ML-r2SCAN meta-GGA predicts that the (010) surface of Mg2SrO3 (space group Cc) (from the bulk band edges) has an ionization energy of 4.86 eV. ML-r2SCAN meta-GGA predicts that the (010) surface of SrP2O6 (space group Pnma) (from the bulk band edges) has an ionization energy of 8.71 eV. ML-HSE06 hybrid DFT predicts that the (211) surface of Sr2Bi (space group I-42d) (from the bulk band edges) has an ionization energy of 2.86 eV. ML-HSE06 hybrid DFT gives the (100) Ge3MoSe6 surface (space group P-1) (from the bulk band edges) an ionization energy of 5.50 eV. ML-HSE06 hybrid DFT gives the (10-10) AlCuBaSi2S7 surface (space group P61) (from the bulk band edges) an ionization energy of 6.30 eV. ML-r2SCAN meta-GGA gives the (201) pyrite-type SiN2 surface (from the bulk band edges) an ionization energy of 6.86 eV. ML-r2SCAN+rVV10 predicts that the (10-1) In2Te3 surface (space group C2/m) (from the bulk band edges) has an ionization energy of 5.33 eV. ML-r2SCAN meta-GGA predicts that the (110) CdSiP2 surface (space group I-42d) (from the bulk band edges) has an ionization energy of 5.56 eV. ML-r2SCAN meta-GGA gives the (10-11) Fe7GaO12 surface (space group R-3) (from the bulk band edges) an ionization energy of 6.52 eV. ML-HSE06 hybrid DFT gives the (0001) CaCuC2O6 surface (space group R-3) (from the bulk band edges) an ionization energy of 7.54 eV. ML-HSE06 hybrid DFT predicts that the (010) surface of RbPuSnSe3 (space group P21/m) (from the bulk band edges) has an ionization energy of 4.24 eV. ML-HSE06 hybrid DFT gives the (010) MoTmO4F surface (space group P21/c) (from the bulk band edges) (remark: 4f levels left out) an ionization energy of 9.68 eV. ML-HSE06 hybrid DFT predicts that the (3-10) surface of K2NdAgSnCl10 (space group P1) (from the bulk band edges) (remark: 4f levels left out) has an ionization energy of 7.36 eV. ML-HSE06 hybrid DFT predicts that the (221) Ag3Pb5O6 surface (space group Cmc21) (from the bulk band edges) has an ionization energy of 5.02 eV. ML-HSE06 hybrid DFT gives the (001) surface of KNaCuGe4O10 (space group P-1) (from the bulk band edges) an ionization energy of 7.37 eV. ML-r2SCAN meta-GGA gives the (10-14) Cu3BO3 surface (space group R-3c) (from the bulk band edges) an ionization energy of 4.97 eV. ML-HSE06 hybrid DFT gives the (101) CdLi2GeO4 surface (space group I-42m) (from the bulk band edges) an ionization energy of 6.66 eV. ML-HSE06 hybrid DFT predicts that the (20-1) InSc2N3 surface (space group C2/m) (from the bulk band edges) has an ionization energy of 4.58 eV. ML-HSE06 hybrid DFT gives the (010) V2NiS2O10 surface (space group P-1) (from the bulk band edges) an ionization energy of 7.03 eV. ML-HSE06 hybrid DFT predicts that the (13-1) Ag2SrGeSe2S2 surface (space group C2) (from the bulk band edges) has an ionization energy of 4.97 eV. ML-r2SCAN meta-GGA gives the (001) Ta3YO9 surface (space group Pnma) (from the bulk band edges) an ionization energy of 6.62 eV. ML-r2SCAN meta-GGA gives the (100) Ta2Mg2O7 surface (space group C2/m) (from the bulk band edges) an ionization energy of 7.62 eV. ML-HSE06 hybrid DFT gives the (102) Al2BeGeN4 surface (space group I-42m) (from the bulk band edges) an ionization energy of 7.01 eV. ML-r2SCAN meta-GGA gives the (110) Bi2Nb4O13 surface (space group P4/mmm) (from the bulk band edges) an ionization energy of 6.45 eV.